None of the values below was calculated or measured; each is a machine-learned estimate of what the named method would yield. Some random noise has been added.

In the ML-predicted HSE06 description of a complex of O substituting for S and an added B atom on top of the layer at nearest-neighbour separation in monolayer MoS2, the complex binding energy (sum of the two neutral formation energies minus that of the neutral pair) is 2.58 eV.
With ML-predicted HSE06, the neutral-pair binding energy (positive when the pair is more stable than its separate neutral parts) for substitutional B on the Si site directly beside one W atom in place of a host Ge atom in SiGe, ordered as zinc blende (the real alloy is random) is 0.4 eV.
As for the Co(0001)/rutile-type TiO2(101) boundary decorated with 5.3 atoms of O per square nanometre (remark: not checked against measurements), the film-substrate work of separation (including relaxation, with the impurity remaining on the surface where it is more stable) with ML-predicted r2SCAN comes out at about 1.0 J/m2.
Within ML-predicted r2SCAN+rVV10, the relaxed separation work (lower of the values for leaving the impurity on the film or on the substrate) for the W(110)/WC-ended W2C(110) (ζ-Fe2N structure) stack with 1.3e15 Ti atoms per square centimetre between the layers (remark: this method has passed no lab check, and failed one on pairs that react) comes to 5.1 J/m².
Here the trapping energy (energy released when the neutral cluster binds one more neutral interstitial) for a cluster of three Sb substituted next to a vacancy in Si (Fd-3m) with the Na_i defect attached is given by ML-predicted HSE06 as about 1.6 eV.
Modelling a single Ru interstitial in the interfacial region of Er3Si5 (AlB2 type with ordered vacancies)/Ge(001) (remark: an idealized interface) with ML-predicted r2SCAN, one finds that the solute segregation energy (energy with the dopant at its preferred interface site less that with it in the semiconductor) is -2.4 eV.
For interstitial Hf attached to a monovacancy with four Al substituted in its first shell in Si (remark: all defects neutral), the stepwise interstitial binding energy at the ML-predicted HSE06 level of theory is about 1.8 eV.
Using ML-predicted r2SCAN+rVV10, we find that the relaxed adhesion energy (work per area to split the interface, minimized over which surface keeps the impurity) for the Cd(0001)/Mo-ended SrMoO3(001) (cubic perovskite structure) interface after the addition of 7.4 S atoms per square nanometre (remark: this method has passed no lab check, and failed one on pairs that react) is about 1.28 J/m².
